Machine-learning estimates, not calculations

crystal & symmetry & system & functional & remark & result \\
\hline
hexagonal La2O3 & P-3m1 & C on O's site next to interstitial Li & estimated HSE06 & shallow levels aren't counted & (0/1-) charge transition level above the VBM 3.37 eV \\
alpha-quartz SiO2 & P3221 & Te on O's site next to interstitial H & estimated HSE06 & shallow levels aren't counted & (2+/1+) charge transition level above the VBM 0.47 eV \\
ferroelectric orthorhombic HfO$_{2}$ & - & defect pair of substitutional molybdenum on the hafnium site and substitutional molybdenum on the hafnium site (MoHf–MoHf) & ML-HSE06 & shallow levels aren't counted & (2+/1+) charge transition level above the VBM 3.06 eV \\
diamond cubic Si & Fd-3m & interstitial Cr next to interstitial Si & ML-predicted HSE06 & shallow levels aren't counted & (1+/0) charge transition level above the VBM 0.42 eV \\
θ-Al$_{2}$O$_{3}$ & - & defect pair of substitutional strontium on the aluminum site and substitutional hafnium on the aluminum site (SrAl–HfAl) & surrogate HSE06 & shallow levels aren't counted & (1-/2-) charge transition level above the VBM 6.11 eV \\
diamond-cubic Ge & Fd-3m & Sn on Ge's site next to interstitial Be & surrogate HSE06 & shallow levels aren't counted & (2+/0) charge transition level above the VBM 0.33 eV \\
β-Ga$_{2}$O$_{3}$ & C2/m, no. 12 & defect pair of hydrogen at an interstitial site and substitutional molybdenum on the gallium site (H$_{\mathrm{i}}$–Mo$_{\mathrm{Ga}}$) & ML-predicted HSE06 & shallow levels aren't counted & (4+/3+) charge transition level above the VBM 1.08 eV \\
c-BN & - & defect pair of substitutional silicon on the boron site and substitutional hafnium on the boron site (SiB–HfB) & estimated HSE06 & shallow levels aren't counted & (2+/1+) charge transition level above the VBM 3.98 eV \\
4H-SiC & - & defect pair of nickel at an interstitial site and hydrogen at an interstitial site (Ni$_{\mathrm{i}}$–H$_{\mathrm{i}}$) & estimated HSE06 & shallow levels aren't counted & (2+/1+) charge transition level above the VBM 0.03 eV \\
bixbyite In2O3 & Ia-3 & Ca on In's site next to N on O's site & ML-estimated HSE06 & shallow levels aren't counted & (1+/1-) charge transition level above the VBM 2.24 eV \\
ZnO & - & defect pair of substitutional sulfur on the oxygen site and substitutional molybdenum on the zinc site (SO–MoZn) & ML-HSE06 & shallow levels aren't counted & (2+/1+) charge transition level above the VBM 1.75 eV \\